Learned estimates of DFT results for materials that may not exist (not simulated directly).

fcc Pb (111)/cubic LiCl (100)
functional: ML-r2SCAN+rVV10 with HSE06 band edges
remark: this method failed a lab check
electron barrier: 3.47 eV

Fm-3m NiSi2(110) on R-3m Sb2Te3(0001)
functional: ML-r2SCAN+rVV10 with HSE06 band edges
remark: this method failed a lab check
electron barrier: -0.17 eV

trigonal Ag2F (10-10)/tetragonal AuI (001)
functional: ML-r2SCAN+rVV10 with HSE06 band edges
remark: this method failed a lab check
electron barrier: 1.24 eV

P6/mmm MgB2(0001) on Imm2 SrSi6N8(010)
functional: ML-r2SCAN+rVV10 with HSE06 band edges
remark: this method failed a lab check
electron barrier: 2.26 eV

tetragonal NbAs (101)/rhombohedral BaSiF6 (11-20)
functional: ML-r2SCAN+rVV10 with HSE06 band edges
remark: this method failed a lab check
electron barrier: 3.69 eV

TaN (10-11) [P-62m]/cubic InP (110)
functional: ML-r2SCAN+rVV10 with HSE06 band edges
remark: this method failed a lab check
electron barrier: 0.25 eV

Pm-3m YB6(110) on I4/mmm OsAl2(001)
functional: ML-r2SCAN+rVV10 with HSE06 band edges
remark: this method failed a lab check
electron barrier: 0.47 eV

orthorhombic SrRuO3 (010)/cubic ZnSe (110)
functional: ML-r2SCAN+rVV10 with HSE06 band edges
remark: this method failed a lab check
electron barrier: 1.03 eV

cubic ScAl3 (110)/M-LiTa3O8 (110)
functional: ML-r2SCAN+rVV10 with HSE06 band edges
remark: this method failed a lab check
electron barrier: 0.33 eV

fcc Al (110)/cubic Rb2Se (110), coincidence cell 2
functional: ML-r2SCAN+rVV10 with HSE06 band edges
remark: this method failed a lab check
electron barrier: 0.40 eV

β′-TaRu (110)/orthorhombic CaTiO3 (010)
functional: ML-r2SCAN+rVV10 with HSE06 band edges
remark: this method failed a lab check
electron barrier: 0.36 eV

cubic NbC (100)/wurtz-stannite Cu2CdSiS4 (010)
functional: ML-r2SCAN+rVV10 with HSE06 band edges
remark: this method failed a lab check
electron barrier: 0.70 eV

fcc Cu (111)/antifluorite Na2Te (110), coincidence cell 2
functional: ML-r2SCAN+rVV10 with HSE06 band edges
remark: this method failed a lab check
electron barrier: 0.55 eV

ZrSi2-type HfGe2 (010)/rhombohedral InF3 (10-14), coincidence cell 2
functional: ML-r2SCAN+rVV10 with HSE06 band edges
remark: this method failed a lab check
electron barrier: 0.61 eV

I4/mmm Hf3Te2(001) on 4H SiC(11-20)
functional: ML-r2SCAN+rVV10 with HSE06 band edges
remark: this method failed a lab check
electron barrier: 1.87 eV

tetragonal Nb5Se4 (100)/rhombohedral GaF3 (10-14)
functional: ML-r2SCAN+rVV10 with HSE06 band edges
remark: this method failed a lab check
electron barrier: 1.01 eV